Crystal & Symmetry & Method & Result \\
\hline
SrBeGe$_{2}$N$_{4}$ & I$\bar{4}$, No. 82 & ML-r2SCAN shifted to the HSE06 gap & birefringence at long wavelengths 0.06 \\
CePt$_{2}$Ge$_{2}$ & I4/mmm, No. 139 & ML-r2SCAN & hydrostatic bulk modulus 128 GPa \\
La$_{2}$PdTe$_{3}$ & Pnma, No. 62 & ML-r2SCAN & r2SCAN gap without the coupling 0.4 eV \\
NaAgPtF6 & P-31c & ML-r2SCAN & net magnetic moment 0.00 μB/atom \\